Machine-learning estimates, not calculations

Formula; Method; Remark; Interfacial work of separation [J m-2]
cubic YH₂ (111) on hexagonal AlN (0001)B; surrogate r2SCAN+rVV10; this method failed a lab check: work of separation; 2.2
monoclinic TaTe₂ (201̄) on cubic Rh (100); surrogate r2SCAN+rVV10; -; 1.9
Bi (0001)/MgF₂ (110) (rutile structure) interface; surrogate r2SCAN+rVV10; this method failed a lab check: a work of adhesion's change between two substrates; 0.3
rhombohedral CaCN₂ (011̄2) on tetragonal SrTiN₂ (001); surrogate r2SCAN+rVV10; -; 0.6
orthorhombic Nb₃B₄ (101) on GaSe (0001) [P6₃/mmc]; surrogate r2SCAN+rVV10; this method failed a lab check: work of separation; 1
cubic HfC (100) on cubic Ti₃AlN (100); surrogate r2SCAN+rVV10; -; 2.4
hexagonal Ru (101̄0) on hexagonal YSi₂ (101̄1); surrogate r2SCAN+rVV10; -; 3.9
Pm-3m Rb3AuO(110) on Fm-3m Li2Te(110); surrogate r2SCAN+rVV10; -; 0.6
cubic Pt (111) on rhombohedral PtCoO₂ (011̄2); surrogate r2SCAN+rVV10; -; 2.4
P63/mmc Ti3SiC2(0001) on 4H SiC(0001)A; surrogate r2SCAN+rVV10; this method failed a lab check: work of separation; 5.4
Fm-3m ZrN(100) on P63/mmc MoS2(0001); surrogate r2SCAN+rVV10; this method failed a lab check: work of separation; 1.1
tetragonal YPO₄ (110) on rhombohedral Fe₂O₃ (0001); surrogate r2SCAN+rVV10; -; 0.8
hexagonal CdSe (112̄0) on cubic Cs₂PbCl₆ (100); surrogate r2SCAN+rVV10; -; 0.2
P-6m2 TaN(10-11) on P42/mnm MgF2(100); surrogate r2SCAN+rVV10; this method failed a lab check: work of separation; 1.2
cubic NaCl (100) on cubic FeS₂ (100); surrogate r2SCAN+rVV10; -; 0.5
cubic HoRh (111) on hexagonal WN (101̄2); surrogate r2SCAN+rVV10; -; 4.2
F-43m ErNiSb(110) on I-42d CuInTe2(110); surrogate r2SCAN+rVV10; -; 1.6
Fm-3m Th(110) on Pn-3m Cu2O(110); surrogate r2SCAN+rVV10; this method failed a lab check: work of separation; 3.6
tetragonal PaAs₂ (001) on hexagonal TaSi₂ (101̄0); surrogate r2SCAN+rVV10; -; 2
cubic MnSe (100) on orthorhombic Ca₂Ge (001); surrogate r2SCAN+rVV10; -; 1.1
Al (001)/Mo-terminated Mo₃Si (110) (A15 structure) interface; surrogate r2SCAN+rVV10; this method has passed no lab check, and failed one on pairs that react; 4.4
Fm-3m Rh(100) on R-3m RbLaS2(0001); surrogate r2SCAN+rVV10; this method failed a lab check: work of separation; 0.4
cubic NdZn (110) on tetragonal PbTiO₃ (210); surrogate r2SCAN+rVV10; this method failed a lab check: work of separation; 2.2
cubic MgPd (111) on cubic YNi₂ (111); surrogate r2SCAN+rVV10; -; 2.9
cubic Pd₃Sn (110) on hexagonal Si₃N₄ (101̄0); surrogate r2SCAN+rVV10; this method failed a lab check: work of separation; 2.6
Pd (001)/Mo₂N (001) (anti-anatase structure) interface; surrogate r2SCAN+rVV10; this method has passed no lab check, and failed one on pairs that react; 3.7
Li (110)/GeO₂ (0001) (quartz structure) interface; surrogate r2SCAN+rVV10; this method failed a lab check: a work of adhesion's change between two substrates; 2.4
monoclinic Ni₅Ge₃ (100) on cubic Cr₃Si (110); surrogate r2SCAN+rVV10; -; 5.4
tetragonal In (101) on orthorhombic CaZrO₃ (001); surrogate r2SCAN+rVV10; this method failed a lab check: work of separation; 0.6
Ni (001)/HfN (001) (rock salt structure) interface; surrogate r2SCAN+rVV10; this method has passed no lab check, and failed one on pairs that react; 3.8
Pm-3m MgPd(110) on P63/mmc ZrNi3(10-11); surrogate r2SCAN+rVV10; -; 3.3
Ag (001)/ReB₂ (112̄0) (rhenium diboride structure) interface; surrogate r2SCAN+rVV10; this method has passed no lab check, and failed one on pairs that react; 2.8